- Th$_2$In$_2$TePdSe$_5$ (P3m1): ML-r2SCAN+rVV10 formation energy -1.21 eV/atom
- WReB4 (Pmm2): ML-r2SCAN formation energy -0.36 eV/atom